# Neural-network predictions for known or invented materials

Yb<sub>3</sub>Ge<sub>5</sub> on a ZnO(000-1) substrate by ML-DFT-r2SCAN => interfacial energy -2.5 J/m2